ML estimates for known or invented materials:

| Crystal | Method | Density [g cm⁻³] |
|---|---|---|
| amorphous La48Si33Al19 oxide | an ML model of a learned potential | 4.6 |
| amorphous silicon lanthanum oxynitride (Si0.92La0.08O1.063N0.598) | an ML model of a learned potential | 3.0 |
| amorphous Ge–Si–Te–S (30 at.% Ge, 17 at.% Si, 5 at.% Te and 48 at.% S) | an ML model of a learned potential | 2.8 |
| amorphous arsenic-antimony-selenium (30 at.% As, 20 at.% Sb and 50 at.% Se) | an ML model of a learned potential | 4.7 |
| amorphous Ge–As–Se–S (21 at.% Ge, 27 at.% As, 43 at.% Se and 9 at.% S) | an ML model of a learned potential | 4.1 |
| amorphous Ge13Sb87 | an ML model of a learned potential | 5.7 |
| amorphous Si–As–Sb–S (8 at.% Si, 11 at.% As, 13 at.% Sb and 68 at.% S) | an ML model of a learned potential | 2.8 |
| amorphous Y61Si39 oxynitride with 40% N | an ML model of a learned potential | 4.4 |
| amorphous Al0.45Si0.36Sr0.19Ox | an ML model of a learned potential | 3.0 |
| amorphous Ga–Ge–Si–S (11 at.% Ga, 32 at.% Ge, 11 at.% Si and 46 at.% S) | an ML model of a learned potential | 3.2 |
| amorphous Al0.58Sr0.27Si0.15Ox | an ML model of a learned potential | 3.3 |
| amorphous Ge–Si–Sb (27 at.% Ge, 22 at.% Si and 51 at.% Sb) | an ML model of a learned potential | 5.1 |
| amorphous As12Ga9Te79 | an ML model of a learned potential | 5.6 |
| amorphous aluminum silicon tantalum yttrium oxynitride (Al0.43Si0.26Ta0.22Y0.09O1.19N0.44) | an ML model of a learned potential | 4.5 |
| amorphous Si79Ta14Sr7 oxynitride with 18% N | an ML model of a learned potential | 3.3 |
| amorphous Si45Ta29Mg26 oxynitride with 23% N | an ML model of a learned potential | 4.5 |
| amorphous Si86La14 oxide | an ML model of a learned potential | 2.7 |
| amorphous Si0.54Ti0.32Y0.14Ox | an ML model of a learned potential | 3.1 |
| amorphous Ga–Te (23 at.% Ga and 77 at.% Te) | an ML model of a learned potential | 5.4 |
| amorphous As54Ru16S19Se11 | an ML model of a learned potential | 4.3 |
| amorphous Si0.55Sc0.23La0.22Ox | an ML model of a learned potential | 3.6 |
| amorphous As33Ga8Te59 | an ML model of a learned potential | 5.4 |
| amorphous Si71Y25Ti4 oxide | an ML model of a learned potential | 2.9 |
| amorphous silicon aluminum yttrium oxynitride (Si0.63Al0.22Y0.15O1.024N0.527) | an ML model of a learned potential | 3.1 |